Machine-learning estimates, not calculations

According to ML-estimated r2SCAN+rVV10, the tetragonal BaHfN$_2$(001)/hexagonal GaN(10-10) interface has a W$_{sep}$ of 0.92 J m⁻². According to ML-estimated r2SCAN+rVV10, Cmc21 SrBi2Ta2O9(100) on F-43m AlAs(100) has a W$_{sep}$ of 2.89 J m⁻².